A fitted model's guesses for possibly hypothetical materials:

- ordered Ba0.25Sr0.75As2S4 (No. 143): ML-r2SCAN+rVV10 shifted to the HSE06 gap Δn (long-wavelength limit) 0.139
- Ga2S3 (digallium trisulfide) (No. 70): ML-r2SCAN shifted to the HSE06 gap Δn (long-wavelength limit) 0.036
- Sn2CoFeZnMgF12 (No. 81): ML-r2SCAN+U shifted to the HSE06 gap Δn (long-wavelength limit) 0.0109
- IrLi3O3 (No. 87): ML-r2SCAN shifted to the HSE06 gap Δn (long-wavelength limit) 0.59
- CoLiRb9K17H30 (No. 2): ML-r2SCAN shifted to the HSE06 gap Δn (long-wavelength limit) 0.0033
- V2YCs5O8Te (No. 194): ML-r2SCAN shifted to the HSE06 gap Δn (long-wavelength limit) 0.042
- H13C10Br3O4 (P-1): ML-r2SCAN+rVV10 shifted to the HSE06 gap Δn (long-wavelength limit) 0.175
- C14H16Ga10O8S2 (No. 2): ML-r2SCAN+rVV10 shifted to the HSE06 gap Δn (long-wavelength limit) 0.116
- LiVO3 (R-3): ML-r2SCAN shifted to the HSE06 gap Δn (long-wavelength limit) 0.28
- RuBiTl2SeBr7 (No. 121): ML-r2SCAN shifted to the HSE06 gap + SOC Δn (long-wavelength limit) 0.172
- In3SnNa2Rb3 (No. 73): ML-r2SCAN+rVV10 shifted to the HSE06 gap Δn (long-wavelength limit) 0.58
- SnPbLi2Cl6 (No. 146): ML-r2SCAN+rVV10 shifted to the HSE06 gap Δn (long-wavelength limit) 0.0234
- BiCs3Sb2O6 (No. 164): ML-r2SCAN shifted to the HSE06 gap + SOC Δn (long-wavelength limit) 0.096
- Ta2TiO7 (No. 74): ML-r2SCAN+rVV10 shifted to the HSE06 gap Δn (long-wavelength limit) 0.085
- Na3Li3Ga2Se2O3 (Pnma): ML-r2SCAN+rVV10 shifted to the HSE06 gap Δn (long-wavelength limit) 0.071
- WIrBa2O6 (No. 61): ML-r2SCAN+U shifted to the HSE06 gap Δn (long-wavelength limit) 0.121
- PbTaK6N3F28 (No. 2): ML-r2SCAN shifted to the HSE06 gap Δn (long-wavelength limit) 0.051
- Na9Ag6At10I5 (Ibca): ML-r2SCAN+rVV10 shifted to the HSE06 gap Δn (long-wavelength limit) 0.0159
- Bi3GaO6 (No. 148): ML-r2SCAN shifted to the HSE06 gap Δn (long-wavelength limit) 0.060
- C2H9AsN4O4S (P-1): ML-r2SCAN+rVV10 shifted to the HSE06 gap Δn (long-wavelength limit) 0.246
- CdCr6Ca2O12 (No. 1): ML-r2SCAN+U shifted to the HSE06 gap Δn (long-wavelength limit) 0.070
- C12H8Cl2N4Pt (No. 14): ML-r2SCAN+rVV10 shifted to the HSE06 gap Δn (long-wavelength limit) 0.35
- HfAg2O3 (No. 8): ML-r2SCAN shifted to the HSE06 gap Δn (long-wavelength limit) 0.064
- NaGeTeI (No. 160): ML-r2SCAN+rVV10 shifted to the HSE06 gap Δn (long-wavelength limit) 0.41
- GaLaAg2S4 (No. 31): ML-r2SCAN shifted to the HSE06 gap + SOC Δn (long-wavelength limit) 0.098
- Sb2XeF14 (No. 2): ML-r2SCAN+rVV10 shifted to the HSE06 gap Δn (long-wavelength limit) 0.108
- Cs3InSb2S6 (P-3m1): ML-r2SCAN shifted to the HSE06 gap Δn (long-wavelength limit) 0.193
- SnY2Na4P4 (No. 9): ML-r2SCAN+rVV10 shifted to the HSE06 gap Δn (long-wavelength limit) 0.176
- CaAs2O4 (No. 66): ML-r2SCAN shifted to the HSE06 gap Δn (long-wavelength limit) 0.130
- NaNpW2O8 (I-4): ML-r2SCAN shifted to the HSE06 gap Δn (long-wavelength limit) 0.077
- PdSeF2 (P-1): ML-r2SCAN+rVV10 shifted to the HSE06 gap Δn (long-wavelength limit) 0.73
- NiMg4SrO6 (No. 15): ML-r2SCAN+U shifted to the HSE06 gap Δn (long-wavelength limit) 0.0264